Machine-learning estimates, not calculations

* film of Y₃Ge₅(001) [Fdd2] on MgAu(111) [Pm-3m]: ML-predicted r2SCAN+rVV10 ideal work of separation 1.69 J/m2
* Pnma BaI2(101) on C2/c Ta2O5(100): ML-predicted r2SCAN+rVV10 ideal work of separation 0.48 J/m2
* film of RbSmO₂(10-11) [R-3m] on AgAlSe₂(110) [I-42d]: ML-predicted r2SCAN+rVV10 ideal work of separation 0.95 J/m2
* film of LaH₂(111) [Fm-3m] on Pr₂O₂Te(101) [I4/mmm]: ML-predicted r2SCAN+rVV10 (remark: this method failed a lab check: work of separation) ideal work of separation 0.75 J/m2
* film of Cd(0001) [P6₃/mmc] on VB(111) [Cmcm]: ML-predicted r2SCAN+rVV10 ideal work of separation 1.89 J/m2
* film of K₂O(110) [Fm-3m] on SnO₂(110) [P4₂/mnm]: ML-predicted r2SCAN+rVV10 ideal work of separation 1.7 J/m2
* film of Pb(100) [Fm-3m] on CdSe(10-10) [P6₃mc]: ML-predicted r2SCAN+rVV10 (remark: this method failed a lab check: work of separation) ideal work of separation 0.49 J/m2
* film of NaYS₂(0001) [R-3m] on La₃TaO₇(110) [Cmcm]: ML-predicted r2SCAN+rVV10 ideal work of separation 1.85 J/m2
* Pnma PtSi(011) on I4/mmm Y2BiO2(101): ML-predicted r2SCAN+rVV10 ideal work of separation 1.7 J/m2
* film of WSi₂(101) [I4/mmm] on ZnF₂(100) [P4₂/mnm]: ML-predicted r2SCAN+rVV10 (remark: this method failed a lab check: work of separation) ideal work of separation 1.11 J/m2
* film of LuS(100) [Fm-3m] on Rb₂PtC₂(10-10) [P-3m1]: ML-predicted r2SCAN+rVV10 (remark: this method failed a lab check: work of separation) ideal work of separation 0.22 J/m2
* Li(110)/rutile-structured GeO₂(110) stack: ML-predicted r2SCAN+rVV10 (remark: this method failed a lab check: a work of adhesion's change between two substrates) ideal work of separation 2.36 J/m2
* film of ScGe(111) [Cmcm] on LiBr(110) [Fm-3m]: ML-predicted r2SCAN+rVV10 (remark: this method failed a lab check: work of separation) ideal work of separation 0.38 J/m2
* I4/mmm TiH2(112) on Fd-3m MgSc2S4(110): ML-predicted r2SCAN+rVV10 (remark: this method failed a lab check: work of separation) ideal work of separation 1.12 J/m2
* Fm-3m ZrN(100) on Pm-3m Sr3SnO(100): ML-predicted r2SCAN+rVV10 ideal work of separation 1.25 J/m2
* film of NbRu(101) [P4/mmm] on Ge₂ON₂(110) [Cmc2₁]: ML-predicted r2SCAN+rVV10 (remark: this method failed a lab check: work of separation) ideal work of separation 3.09 J/m2